(11$\bar{2}$0) InWN$_3$ surface (R$\bar{3}$); ML-DFT-LDA; surface formation energy 1.44 J/m²
C$_{15}$H$_{13}$Cl$_2$N$_3$O$_5$ (Cc); ML-r2SCAN+rVV10; electron effective mass m* 10.3 m0
Fe(110) on Ga2O3(010) (β-gallia structure); ML-r2SCAN+rVV10 with HSE06 band edges; barrier height Φ$_{Bn}$ 0.83 eV
TiCd$_2$GeO$_6$ (P$\bar{4}$), interstitial O; an ML model of the study of a defect (r2SCAN, against HSE06's band edges) (remark: further charges may be stable); E$_f$(defect) at E$_F$ = (E$_V$ + E$_C$)/2 for the most favorable chemical potentials 2.78 eV
CaCo(SeO$_4$)$_2$ (R$\bar{3}$); ML-r2SCAN+U; bulk modulus B 65 GPa
Mg$_3$La/CdZnTe$_2$ (110) metal-semiconductor junction; ML-r2SCAN with HSE06 band edges (remark: this method failed a lab check); barrier height Φ$_{Bn}$ 0.24 eV
Fe$_6$ScCr$_2$Ir$_3$O$_{18}$ (R3m); ML-hybrid DFT (HSE06); predicted band-gap energy 1.29 eV
BaS (100)/Cu$_2$GeSe$_3$ (010) heterojunction; ML-r2SCAN+rVV10 with HSE06 band edges; valence band step from Cu$_2$GeSe$_3$ to BaS -1.27 eV
CsNb$_6$S$_8$ (P$\bar{3}$), neutral Nb-site vacancy, Nb-rich limit; ML-DFT (r2SCAN); formation enthalpy 2.02 eV
PbF$_2$ (110) covered by WC (10$\bar{1}$0); ML-r2SCAN+rVV10 with HSE06 band edges (remark: this method failed a lab check); barrier height Φ$_{Bn}$ 3.22 eV
junction between Ag$_{0.5}$K$_{0.5}$TaO$_3$ and AgTaO$_3$ grown on LaAl$_{0.75}$Sc$_{0.25}$O$_3$(001); an ML model of a dielectric-dependent hybrid + SOC (remark: this method failed a lab check); valence band step from AgTaO$_3$ to K$_{0.5}$Ag$_{0.5}$TaO$_3$ -0.35 eV
amorphous Co47Fe14Zr26Sc13; ML-DFT (r2SCAN) (remark: a learned potential made the glass); ΔE$_{form}$ -0.07 eV atom⁻¹
(310) kesterite CuZn$_2$InS$_4$ surface, from the bulk band edges; ML-DFT (r2SCAN); ionization energy 5.43 eV
La4C2H5 (Immm), (001) surface; ML-r2SCAN+rVV10; surface formation energy 0.75 J/m²
MgAlSbTe (Pmm2); ML-DFT (r2SCAN); r2SCAN electronic dielectric constant 7.35
non-crystalline Si$_{55}$Se$_{21}$S$_{24}$; ML-r2SCAN+D3 (remark: a learned potential made the glass); energy of formation per atom -0.33 eV atom⁻¹
Al$_4$SiO$_8$ (P2$_1$2$_1$2$_1$); ML-DFT (r2SCAN); elastic shear modulus 114 GPa
Sr$_3$Se$_2$S$_9$ (P6$_3$/mmc), temp. 300 K; ML-DFT (r2SCAN); k$_L$ (no isotope scattering) 0.71 W m⁻¹ K⁻¹
amorphous Si59Y29Ca12 oxynitride with 20% N; ML-DFT (r2SCAN) (remark: a learned potential made the glass); dielectric constant κ (static) 10.3
Si–a-BeO interface; ML-r2SCAN with hybrid band edges (remark: a learned potential made the glass; this method failed a lab check); conduction-edge offset (barrier for electrons) 2.99 eV
GaN–a-La$_{0.6}$Sr$_{0.4}$O$_{0.79}$N$_{0.34}$ interface; ML-r2SCAN with hybrid band edges (remark: a learned potential made the glass; this method failed a lab check); conduction-edge offset (barrier for electrons) 0.28 eV
Dion–Jacobson RbSr$_2$Ta$_3$O$_{10}$; ML-DFT (r2SCAN); r2SCAN electronic dielectric constant 3.92
Er$_5$Si$_3$/Si (001) metal-semiconductor junction, with Ge segregated at the interface; ML-r2SCAN with HSE06 band edges (remark: this method failed a lab check; 4f levels left out); barrier height Φ$_{Bn}$ 0.21 eV
2L-As$_2$SO$_6$; ML-r2SCAN+rVV10 (remark: this method failed a lab check); interlayer separation energy 0.315 J/m²